compound, theory, remark, density [g/cm³]
amorphous Fe29B27P24Co20, ML-r2SCAN, a learned potential made the glass, 6.36
amorphous P2O5-doped GeO2 (2 mol% P2O5), ML-r²SCAN+rVV10, a learned potential made the glass, 3.56
amorphous Zr44Hf33Al23 oxide, ML-r²SCAN+rVV10, a learned potential made the glass, 6.49
amorphous Te62Pb17Zn12Hf9 oxide, ML-r²SCAN+rVV10, a learned potential made the glass, 6.33
amorphous B44Cu33W23, ML-r2SCAN, a learned potential made the glass, 10.88
"amorphous Al2O3-MgO (38.9 mol% Al2O3, balance MgO)", ML-r²SCAN+rVV10, a learned potential made the glass, 3.01
amorphous Te47Sb30Si23, ML-r²SCAN+rVV10, a learned potential made the glass, 5.08
amorphous Ge68Se25Te7, ML-r²SCAN+rVV10, a learned potential made the glass, 5.06
Co80Ta11P9 glass, ML-r2SCAN, a learned potential made the glass, 10.03
amorphous Si78Al16Fe6 oxide, ML-r²SCAN+rVV10, a learned potential made the glass, 2.39
amorphous Ga79Co21, ML-r2SCAN, a learned potential made the glass, 6.95
"amorphous In2O3-Ga2O3-SiO2 (19.8 mol% SiO2 and 13.5 mol% Ga2O3, balance In2O3)", ML-r²SCAN+rVV10, a learned potential made the glass, 6.19
Zr36B35Al29 glass, ML-r2SCAN, a learned potential made the glass, 4.96
amorphous Si77Cu12Zn11 oxide, ML-r²SCAN+rVV10, a learned potential made the glass, 2.66
amorphous Ti52Si25P23 oxide, ML-r²SCAN+rVV10, a learned potential made the glass, 2.96
"amorphous TiO2-TeO2-Al2O3 (24.9 mol% TeO2 and 8.1 mol% Al2O3, balance TiO2)", ML-r²SCAN+rVV10, a learned potential made the glass, 4.23